Estimates, from a fitted model

Columns: ML-estimated thermal conductivity λ [W/(m K)]; ML-estimated Debye temperature [K]
Ag2SiS3, 0.274, 220
Ga2Pt0.9Se0.1, 16.9, 250
Rb2S2As, 0.76, 170
Zn0.65Cd0.35Se, 3.28, 230
Zn0.96Ca0.04O, 14.6, 410
Ca4ErNd3O10, 1.43, 430
CuNa2O4Si, 3.49, 460
CdS3Sr2, 1.63, 270